Estimates, from a fitted model

Columns: ML-estimated volume per atom [Å³]; ML-estimated room-temperature thermal conductivity [W/mK]; ML-estimated Debye temperature [K]; ML-estimated bulk modulus K [GPa]; ML-estimated enthalpy of formation [eV per atom]
Dy3In10Si4Au29 18.6, 16.3, 160, 110, -0.30
BaCrTeSe5F [No. 61] 26, 0.77, 190, 31, -1.09
AgBiCO4F 13.1, 0.83, 250, 68, -1.31
Sr2Al8H2Se15 24, 0.82, 220, 30, -1.15
sodium tin fluoride Na2SnF6 14.2, 3.46, 310, 31, -2.92
AgTe3I0.9Br0.1 33, 0.378, 130, 21, -0.11
GdGaCo0.92Ir0.08 18.4, 7.9, 270, 90, -0.52
B14H16Br2PtS2 11.7, 1.98, 260, 15, -0.24
Ba2ZrSiO6 13.9, 4.40, 520, 150, -3.53
Ca2Co2ClF7 14.0, 1.92, 400, 68, -3.07
ScCuBO4 10.3, 6.5, 550, 140, -2.64
Be2SmHO4 9.4, 3.38, 570, 130, -2.96
DyCuGe 18.8, 8.1, 340, 90, -0.69
Na5SbO5 13.8, 2.78, 420, 55, -1.81
indium potassium phosphide InK2P2 30, 1.69, 220, 25, -0.52
cobalt nickel oxide CoNi2O4 9.7, 7.2, 430, 180, -1.26
sodium ruthenium fluoride Na2RuF6 13.4, 2.15, 320, 38, -2.50
Sr3AlPO3 18.5, 2.55, 400, 76, -2.73
rubidium thallium fluoride Rb2TlF3 23, 0.64, 170, 24, -2.44
Ca3InB9S18 18.7, 2.08, 330, 39, -0.89
manganese bismuth magnesium selenide MnBi6Mg4Se14 26, 0.84, 190, 45, -0.70
manganese thallium tungsten oxide Mn3Tl6W3O28 14.7, 1.65, 240, 59, -1.39
molybdenum palladium silicide MoPdSi 14.1, 9.2, 410, 210, -0.48
titanium niobium germanide Ti4.94Nb0.06Ge3 16.2, 8.4, 470, 130, -0.72
cerium yttrium silver germanide Ce3YAg4Ge4 22, 1.37, 270, 80, -0.65
nickel phosphide NiP4 15.4, 12.0, 520, 120, -0.31
barium bismuth gallium oxide BaBiGaO4 17.2, 1.51, 280, 59, -2.19
calcium strontium titanium oxide Ca0.7Sr0.3TiO3 11.5, 3.09, 610, 170, -3.46
Cu3TeO3Cl 15.5, 0.85, 220, 47, -0.77
MnH12PtC20N8 12.5, 4.02, 290, 18, 0.10
La2Eu6Si4S17 24, 1.18, 270, 52, -1.87
SiI2 38, 1.88, 130, 14, -0.34